Output of a DFT surrogate (not first-principles results).

According to ML-r2SCAN meta-GGA, the BaSi/H-terminated diamond(110) contact has an interface energy of -0.32 J/m².

According to ML-r2SCAN meta-GGA, the RuAl/Ga₂AsSb(110) contact has an interface energy of 0.87 J/m².

At the ML-r2SCAN meta-GGA level, Ru2P on CdS(000-1) shows an interface energy of 0.88 J/m².

At the ML-r2SCAN meta-GGA level, the YSe/In₂AsP(001) contact shows an interface energy of -0.21 J/m².

According to ML-r2SCAN meta-GGA, the ScCu₂Ga/GaAs(100) contact has an interface energy of 0.11 J/m².

According to ML-r2SCAN meta-GGA, the YRh/GaN(0001) contact has an interface energy of 0.94 J/m².

According to ML-r2SCAN meta-GGA, the WIr₃/ZnS(001) contact has an interface energy of 2.03 J/m².

According to ML-r2SCAN meta-GGA, the TiGe₂/CdZnTe₂(110) contact has an interface energy of 1.01 J/m².

At the ML-r2SCAN meta-GGA level, the WIr₃/ZnO(0001) contact shows an interface energy of 2.40 J/m².

According to ML-r2SCAN meta-GGA, AuZn on AlN(0001) has an interface energy of 1.57 J/m².

At the ML-r2SCAN meta-GGA level, the Sr/ZnS(110) contact shows an interface energy of -4.21 J/m².

At the ML-r2SCAN meta-GGA level, PdIn on H-terminated diamond(111) shows an interface energy of -0.20 J/m².